Surrogate-model predictions

formula & functional & remark & work of separation [J/m²] \\
\hline
R32 Ni3S2(10-11) on Fm-3m SrF2(110) & surrogate r²SCAN+rVV10 & this method failed a lab check: work of separation & 0.5 \\
C2/c Pd5B2(100) on P63/mmc Os(0001) & surrogate r²SCAN+rVV10 & - & 4.2 \\
P2$_1$/m TaS$_3$ (10-2)/I4$_1$md NbP (001) & surrogate r²SCAN+rVV10 & - & 2.7 \\
Ag (001)/ZrC (110) stack & surrogate r²SCAN+rVV10 & this method has passed no lab check, and failed one on pairs that react & 2.3 \\